Learned estimates of DFT results for materials that may not exist (not first-principles results):

When BaMgSi2 (#62) is calculated with ML-r2SCAN, the bulk modulus is 51.1 GPa.
We ran ML-r2SCAN+rVV10 on As2S7 (Imm2) and found that its bulk modulus is 13.7 GPa.